formula	method	remark	result
Al0.375Ga0.625As0.5625Sb0.4375/InP1−xSbx (x = 0.125) interface on a (110) GaSb substrate	ML-HSE06 + SOC	this method failed a lab check	E_v(Al0.375Ga0.625As0.5625Sb0.4375) - E_v(InP0.875Sb0.125) 0.35 eV
In0.6875Al0.3125As0.9375P0.0625/In0.4375Al0.3125Ga0.25As on InP(001)	ML-HSE06 + SOC	this method failed a lab check	E_v(In0.6875Al0.3125As0.9375P0.0625) - E_v(In0.4375Al0.3125Ga0.25As) 0.01 eV
InxGa1−xAs (x = 0.6875)/InxAl1−xAs (x = 0.25) interface on a (110) CdSe0.5Te0.5 substrate	ML-HSE06 + SOC	this method failed a lab check	E_v(In0.6875Ga0.3125As) - E_v(In0.25Al0.75As) 0.20 eV
InxGa1−xAs (x = 0.125)/In0.375Al0.625As0.5P0.5 interface on a (110) GaAs substrate	ML-HSE06 + SOC	this method failed a lab check	E_v(In0.125Ga0.875As) - E_v(In0.375Al0.625As0.5P0.5) 0.55 eV
InP/InxAl1−xAs (x = 0.6875) interface on a (001) In0.75Al0.25As substrate	ML-HSE06 + SOC	this method failed a lab check	E_v(InP) - E_v(In0.6875Al0.3125As) -0.21 eV
In0.75Ga0.25As0.8125P0.1875/GaAs0.3125Sb0.6875 on InAs0.5625P0.4375(001)	ML-HSE06 + SOC	this method failed a lab check	E_v(In0.75Ga0.25As0.8125P0.1875) - E_v(GaAs0.3125Sb0.6875) -0.51 eV
GaAs0.1875Sb0.8125/In0.1875Ga0.8125P0.5Sb0.5 on In0.4375Ga0.5625As(110)	ML-HSE06 + SOC	this method failed a lab check	E_v(GaAs0.1875Sb0.8125) - E_v(In0.1875Ga0.8125P0.5Sb0.5) 0.50 eV
ZnxMg1−xS (x = 0.4375)/In0.5625Al0.3125Ga0.125P interface on a (001) AlP substrate	ML-HSE06 + SOC	this method failed a lab check	E_v(Zn0.4375Mg0.5625S) - E_v(In0.5625Al0.3125Ga0.125P) -1.61 eV
In0.9375Al0.0625As0.9375Sb0.0625/AlSb interface on a (001) InP substrate	ML-HSE06 + SOC	this method failed a lab check	E_v(In0.9375Al0.0625As0.9375Sb0.0625) - E_v(AlSb) -0.27 eV
In0.625Al0.375As0.875Sb0.125/Al0.3125Ga0.6875As0.6875Sb0.3125 interface on a (001) AlAs0.25Sb0.75 substrate	ML-HSE06 + SOC	this method failed a lab check	E_v(In0.625Al0.375As0.875Sb0.125) - E_v(Al0.3125Ga0.6875As0.6875Sb0.3125) -0.30 eV
Si1−xGex (x = 0.75)/Si1−xGex (x = 0.6875) interface on a (001) Si0.625Ge0.375 substrate	ML-HSE06 + SOC	this method failed a lab check	E_v(Si0.25Ge0.75) - E_v(Si0.3125Ge0.6875) 0.07 eV
Hg0.625Zn0.375Te/Zn0.25Mg0.75Te on CdTe(001)	ML-HSE06 + SOC	this method failed a lab check	E_v(Hg0.625Zn0.375Te) - E_v(Zn0.25Mg0.75Te) 0.81 eV